Crystal, Symmetry, System, Functional, Remark, Result
K4(H2P2O7)2·H2O, C2/c, "Cl dopant on an O site, under the most favorable growth conditions for the defect", ML-r2SCAN with HSE06 band edges, further charges may be stable, formation energy for EF in the middle of the band gap 1.69 eV
RuGa/ZnTe(110) interface, -, -, ML-r2SCAN with HSE06 band edges, this method failed a lab check, n-type SBH 1.20 eV
P-3m1 BaMg2As2(0001) on I-42d CuInS2(110), -, -, ML-r2SCAN+rVV10 with HSE06 band edges, -, ΔEv (film relative to the substrate) 0.06 eV
Ba2O6PuTi, Fm-3m, -, ML-HSE06, -, predicted electronic band gap 2.94 eV
ScFe4P2, P42/mnm, -, ML-r2SCAN, -, ωp 2.89 eV
MgAs2, Cmce, -, ML-r2SCAN, without LO-TO splitting, highest optical phonon frequency at Γ 287 cm-1
"Co2Si/Si(110) interface, with Zn segregation", -, -, ML-r2SCAN, -, interface energy 0.62 J/m2
Ni2Sb2ScY, Pm, -, "ML-HSE06, on the structure from HSEsol", -, high-frequency dielectric constant (HSE06) 16.1
MoZr on top of amorphous ZrO2, -, -, ML-r2SCAN, a learned potential made the glass, unrelaxed interfacial separation energy per unit area 3.73 J/m2
Zr-doped Mo at 650 K, -, -, ML-r2SCAN, -, free energy of solute segregation to grain boundaries -0.61 eV
ordered Mg0.5Zn0.5O, P2/m, (10-2) slab, ML-r2SCAN, -, ionization potential 5.43 eV
TiTe2/ML SnO contact, -, -, ML-r2SCAN+rVV10, -, unrelaxed separation energy per unit area 0.22 J/m2
carborundum, P3m1, P dopant on a C site, ML-r2SCAN with HSE06 band edges, further charges may be stable, (+1/0) donor level above the valence band 2.70 eV
CaPdP2O7, Imma, -, ML-r2SCAN, -, conduction-band effective mass 3.6 m_e
TiB2/GaN(0001) interface, -, -, ML-r2SCAN with HSE06 band edges, this method failed a lab check, n-type SBH 1.43 eV
amorphous SiN0.515 (mass density 2.411 g cm⁻³), -, -, ML-r2SCAN+rVV10, a learned potential made the glass, E-modulus 147 GPa
amorphous Si21.9P9.8O68.3, -, -, ML-r2SCAN, a learned potential made the glass, static dielectric constant ε0 4.14
N3O3YZr3, I2_13, -, ML-r2SCAN+rVV10, -, ΔHf -2.77 eV/atom
C4H12N2O10Se2V2, P2_1/c, -, ML-r2SCAN+rVV10, -, ΔHf -0.92 eV/atom
C4V3Zn2, I4mm, (001) slab, ML-r2SCAN, -, vacuum work function 3.89 eV
Li2PbSiTe4, I-42m, -, ML-HSE06, -, predicted electronic band gap 1.28 eV
F5ITl6, C2/m, -, ML-r2SCAN+rVV10, -, conduction-band effective mass 0.45 m_e
ordered In0.25Sc0.75N, Pm, N self-interstitial, ML-r2SCAN with HSE06 band edges, further charges may be stable, (0/-1) acceptor level above the valence band 1.28 eV
amorphous SiO2/HfO2 stack with an oxide layer whose cations are 75% phosphorus and 25% scandium, -, -, ML-r2SCAN, a learned potential made the glass; this method failed a lab check; the HfO2 is largely crystalline, threshold voltage shift -0.395 V
Mg8Te3SO4, I-42d, (102) surface, ML-r2SCAN, -, ionization potential 5.15 eV
MgCdSn2Au4S8, P3m1, -, ML-r2SCAN, -, predicted electronic band gap 0.37 eV
LiS4Sc3, R-3m, -, ML-r2SCAN+rVV10, -, modulus of elasticity in shear 51 GPa
InZr3, Cm, (20-3) slab, ML-r2SCAN+rVV10, -, surface energy 1.82 J/m2
In(101) on V2C(110) (ζ-Fe2N structure), -, -, ML-r2SCAN+rVV10, this method failed a lab check, W_sep 2.76 J/m2
film of Pt(111) on Nb-terminated NbB2(0001) (aluminium diboride type), -, -, ML-r2SCAN+rVV10, this method failed a lab check, W_sep 5.97 J/m2
ClF5TcTl2, R32, -, ML-r2SCAN, without LO-TO splitting, highest optical phonon frequency at Γ 588 cm-1
Co2Mn4P2Se12Sn, P2_1/m, -, ML-r2SCAN+rVV10, -, ωp 0.91 eV